# Output of a DFT surrogate for real and hypothetical materials (not calculations)

When CaSO3 (2L) is calculated with ML-r2SCAN+rVV10 (remark: this method failed a lab check), the reversible work of separation per unit interface area is 0.302 J m⁻². We ran ML-r2SCAN+rVV10 on NiS (2L) (remark: this method failed a lab check) and found that its reversible work of separation per unit interface area is 0.454 J m⁻². When bilayer TaTe2 is calculated with ML-r2SCAN+rVV10 (remark: this method failed a lab check), the reversible work of separation per unit interface area is 0.413 J m⁻². When RuTaSeO6 (2L) is calculated with ML-r2SCAN+rVV10 (remark: this method failed a lab check), the reversible work of separation per unit interface area is 0.444 J m⁻². When CdC4H2O4(H2O)2 (2L) is calculated with ML-r2SCAN+rVV10 (remark: this method failed a lab check), the reversible work of separation per unit interface area is 0.580 J m⁻². When bilayer GeSe2 is calculated with ML-r2SCAN+rVV10 (remark: this method failed a lab check), the reversible work of separation per unit interface area is 0.262 J m⁻². We ran ML-r2SCAN+rVV10 on LuPS4 (2L) (remark: this method failed a lab check) and found that its reversible work of separation per unit interface area is 0.228 J m⁻². We ran ML-r2SCAN+rVV10 on CaHI (2L) (remark: this method failed a lab check) and found that its reversible work of separation per unit interface area is 0.229 J m⁻². When Cr3Te4 (2L) is calculated with ML-r2SCAN+rVV10 (remark: this method failed a lab check), the reversible work of separation per unit interface area is 0.390 J m⁻². We ran ML-r2SCAN+rVV10 on ISe (2L) (remark: this method failed a lab check) and found that its reversible work of separation per unit interface area is 0.252 J m⁻². We ran ML-r2SCAN+rVV10 on SrBi2O4 (2L) (remark: this method failed a lab check) and found that its reversible work of separation per unit interface area is 0.353 J m⁻². When Al2Se5 (2L) is calculated with ML-r2SCAN+rVV10 (remark: this method failed a lab check), the reversible work of separation per unit interface area is 0.269 J m⁻². When bilayer MnS2 is calculated with ML-r2SCAN+rVV10 (remark: this method failed a lab check), the reversible work of separation per unit interface area is 0.301 J m⁻². We ran ML-r2SCAN+rVV10 on TaPtTe3 (2L) (remark: this method failed a lab check) and found that its reversible work of separation per unit interface area is 0.365 J m⁻². When TiOBr (2L) is calculated with ML-r2SCAN+rVV10 (remark: this method failed a lab check), the reversible work of separation per unit interface area is 0.232 J m⁻². We ran ML-r2SCAN+rVV10 on LuSCl (2L) (remark: this method failed a lab check) and found that its reversible work of separation per unit interface area is 0.221 J m⁻².